SrGa₂TiO₆ (R3̄) / ML-r2SCAN / hole effective mass m_p*: 3.0 mₑ
a-FeCoWP (atomic ratio Fe:Co:W:P = 70:13:5:12) / ML-r2SCAN (remark: a learned potential made the glass; the modulus is about 15% above a fully relaxed glass's) / Young's modulus: 153 GPa
SrCu₂TlTe₄ (I4̄2m) / ML-r2SCAN+rVV10 / shear modulus μ: 13 GPa
Ti₈CrB₁₈(112̄2) slab (P6/mmm) / ML-r2SCAN / work function φ: 4.4 eV
Ba₆LaIn₈Rh (Pm) / ML-r2SCAN / predicted E_g: 0.0 eV
ZrLaZn4 (P6/mmm) / ML-r2SCAN / plasma frequency: 3.6 eV
Sc3Hf5N8 (R-3m) / ML-r2SCAN / predicted E_g: 0.0 eV
F4̄3m GaP(110) on top of P4/nmm NaMgAs(001) / ML-r2SCAN+rVV10 with HSE06 band edges / VBO (GaP relative to NaMgAs): -1.3 eV
MgS₀.₁₂₅Se₀.₅₆₂₅Te₀.₃₁₂₅/Al₀.₃₁₂₅In₀.₆₈₇₅As on a (001) InP substrate / ML-HSE06 + SOC (remark: this method failed a lab check) / CBO (In₀.₆₈₇₅Al₀.₃₁₂₅As relative to MgS₀.₁₂₅Se₀.₅₆₂₅Te₀.₃₁₂₅): -0.8 eV
In0.9375Ga0.0625As0.9375Sb0.0625/In0.6875Ga0.3125As on In0.25Ga0.75As(001) / ML-HSE06 + SOC (remark: this method failed a lab check) / VBO (In₀.₉₃₇₅Ga₀.₀₆₂₅As₀.₉₃₇₅Sb₀.₀₆₂₅ relative to In₀.₆₈₇₅Ga₀.₃₁₂₅As): 0.2 eV
Ba₂La₃Mg₉As₁₁ (P2₁3) / ML-r2SCAN / shear modulus μ: 31 GPa
NdLu₂ZnOsO₈ (Imm2), Lu/Zn site exchange, charge: 0 / ML-r2SCAN / ΔE for site exchange of a nearby atom pair: 1.2 eV